None of the values below was calculated or measured; each is a machine-learned estimate of what the named method would yield. Some random noise has been added.

The ML-predicted r2SCAN prediction for the relaxed separation work of the K(110)-on-TiN(110) (rock salt structure) interface carrying S at a coverage of 2.00 ML (remark: not checked against measurements) is 1.8 J/m2.
For reference, the ML-predicted HSE06 neutral complex binding energy for a substitutional Sr atom adjacent to Au on the Si sublattice in silicon is 1.7 eV.
Method: ML-predicted r2SCAN; property: segregation energy (energy change on moving the dopant from inside the semiconductor to its most stable interface site); structure: substitutional In located at the SiGe(001)/amorphous SrO boundary (remark: an idealized interface; a learned potential made the glass); value: -0.62 eV.
The ML-predicted r2SCAN relaxed work of separation (cost per unit area of detaching the film, with the impurity on the more favourable face) for Nb(110)/Ru-ended caesium chloride-type RuSi(111) with Cl at 12.8 atoms per nm² between film and substrate (remark: not checked against measurements) is 0.4 J/m2.
For HfO2 (P21/c) with one Zr atom in an interstitial position sitting right next to the S_i defect, ML-predicted HSE06 gives the binding energy (separated minus paired, all defects neutral) as about 5.0 eV.
ML-predicted r2SCAN | the Cu(111)/Ta-ended Ta2N(0001) (ε-Fe2N structure) interface after the addition of O at a dose of 1.1e15 cm^-2 (remark: not checked against measurements) | work of adhesion (energy per area to part the interface into relaxed surfaces, leaving the impurity where the energy is lower) | 0.39 J/m²
What does ML-predicted r2SCAN+rVV10 give for the work of separation (relaxed, with the impurity staying on whichever surface gives the lower energy) of In(101) bonded to SrMoO3(110) (cubic perovskite structure) with O at 2/3 monolayer coverage in between (remark: this method has passed no lab check, and failed one on pairs that react)? about 1.7 J/m².
For reference, the ML-predicted HSE06 interstitial binding energy (relative to the existing neutral cluster and a distant neutral interstitial, positive if bound) for the Co_i defect attached to the dopant-decorated vacancy N4V in germanium is about 0.4 eV.
As for the Pb(111)/Ti-ended Ti5Si3(10-11) (Mn5Si3 structure) interface after the addition of H at 0.58 monolayer coverage (remark: not checked against measurements), the interfacial work of separation (both surfaces relaxed, impurity retained by the one that binds it more strongly) with ML-predicted r2SCAN comes out at about 1.0 J/m².
According to ML-predicted r2SCAN, the best-site segregation energy for one Co atom in an interstitial position at an interface site in the Ti2Pd (relaxed from COD 1522585)/Ge(110) stack (remark: an idealized interface) equals -2.71 eV.
Density functional theory with ML-predicted HSE06 puts the interstitial binding energy (relative to the existing neutral cluster and a distant neutral interstitial, positive if bound) for an interstitial Pt atom added to the vacancy-dopant cluster Mg3V in silicon at 2.57 eV.
If ML-predicted r2SCAN is used for Pt(111) in contact with Ga-ended Ti2GaC(0001) (211 MAX structure) across an interface containing 12.3 atoms of O per square nanometre (remark: not checked against measurements), the resulting relaxed work of separation (impurity left on the energetically preferred surface) is 0.5 J/m2.
Evaluating the interfacial segregation energy (energy at the preferred interface site, taking the semiconductor interior as zero) for the Pt interstitial placed at the TaN-on-Si(111) interface (remark: an idealized interface) with ML-predicted r2SCAN gives -1.02 eV.
When Ni on the Ge sublattice immediately neighbouring H substituting for O in GeO2 (P3121) is treated with ML-predicted HSE06, the binding energy (separated minus paired, all defects neutral) is about 2.44 eV.
